# Machine-learning estimates for materials that may not exist (not calculations)

Task: estimate the ML-HSE06 + spin-orbit coupling result for InP/GaP0.375Sb0.625 on GaAs(110) (remark: this method failed a lab check).
Answer: valence-band edge of the first layer above that of the second layer -0.86 eV

Q: What does ML-HSE06 + spin-orbit coupling give for the Al0.6875Ga0.3125As–In0.4375Al0.5625As0.8125P0.1875 heterointerface, pseudomorphic on GaAs(001) (remark: this method failed a lab check)?
A: The valence-band edge of the first layer above that of the second layer is -0.12 eV.

Q: What does ML-HSE06 + spin-orbit coupling give for Hg0.6875Cd0.3125Te/HgSe0.25Te0.75 on In0.5Ga0.5Sb(001) (remark: this method failed a lab check)?
A: The valence-band edge of the first layer above that of the second layer is 0.03 eV.

Task: estimate the ML-HSE06 + spin-orbit coupling result for the In0.75Ga0.25As0.5P0.5–GaP0.8125Sb0.1875 heterointerface, pseudomorphic on InP(001) (remark: this method failed a lab check).
Answer: valence-band edge of the first layer above that of the second layer -0.36 eV

Task: estimate the ML-HSE06 + spin-orbit coupling result for the GaAs0.75P0.25–ZnTe heterointerface, pseudomorphic on ZnTe(001) (remark: this method failed a lab check).
Answer: valence-band edge of the first layer above that of the second layer 0.34 eV

Task: estimate the ML-HSE06 + spin-orbit coupling result for the InAs0.625P0.375–InAs0.125P0.875 heterointerface, pseudomorphic on In0.75Al0.25As(001) (remark: this method failed a lab check).
Answer: valence-band edge of the first layer above that of the second layer 0.20 eV

Q: What does ML-HSE06 + spin-orbit coupling give for the Al0.3125Ga0.6875P–ZnS heterointerface, pseudomorphic on AlAs0.3125P0.6875(001) (remark: this method failed a lab check)?
A: The valence-band edge of the first layer above that of the second layer is 0.89 eV.

Task: estimate the ML-HSE06 + spin-orbit coupling result for the Cd0.75Mg0.25Te–Cd0.25Mg0.75Te heterointerface, pseudomorphic on CdTe(110) (remark: this method failed a lab check).
Answer: valence-band edge of the first layer above that of the second layer 0.32 eV

Q: What does ML-HSE06 + spin-orbit coupling give for InAs/In0.6875Al0.3125As0.5625Sb0.4375 on GaSb(001) (remark: this method failed a lab check)?
A: The valence-band edge of the first layer above that of the second layer is -0.22 eV.

Q: What does ML-HSE06 + spin-orbit coupling give for In0.5625Ga0.4375P/Cd0.0625Mg0.9375S0.75Se0.25 on Si0.25Ge0.75(001) (remark: this method failed a lab check)?
A: The valence-band edge of the first layer above that of the second layer is 1.65 eV.

Q: What does ML-HSE06 + spin-orbit coupling give for the In0.3125Ga0.6875As–AlSb heterointerface, pseudomorphic on GaSb(001) (remark: this method failed a lab check)?
A: The valence-band edge of the first layer above that of the second layer is 0.06 eV.

Q: What does ML-HSE06 + spin-orbit coupling give for In0.1875Al0.125Ga0.6875As/In0.1875Al0.0625Ga0.75As on InP(001) (remark: this method failed a lab check)?
A: The valence-band edge of the first layer above that of the second layer is -0.04 eV.